Output of a DFT surrogate for possibly hypothetical materials (not calculations):

- Na(110) on ZrO2(110) (polar orthorhombic hafnia structure): ML-r2SCAN+rVV10 with HSE06 band edges n-type Schottky barrier height 1.05 eV
- Cu(111) on BaO(110) (rock salt structure): ML-r2SCAN+rVV10 with HSE06 band edges n-type Schottky barrier height 0.96 eV
- K(110) on ThO2(110) (fluorite structure): ML-r2SCAN+rVV10 with HSE06 band edges n-type Schottky barrier height 1.78 eV
- In(101) on SnO2(100) (rutile structure): ML-r2SCAN+rVV10 with HSE06 band edges n-type Schottky barrier height -0.67 eV
- Cd(0001) on TiO2-ended SrTiO3(001) (cubic perovskite structure): ML-r2SCAN+rVV10 with HSE06 band edges n-type Schottky barrier height 0.18 eV
- Be(0001) on PbWO4(101) (scheelite structure): ML-r2SCAN+rVV10 with HSE06 band edges n-type Schottky barrier height 2.37 eV
- Ta(110) on B2O3(01−11) (trigonal boria structure): ML-r2SCAN+rVV10 with HSE06 band edges n-type Schottky barrier height 3.28 eV
- Ni(001) on Na2O(110) (antifluorite structure): ML-r2SCAN+rVV10 with HSE06 band edges n-type Schottky barrier height 0.70 eV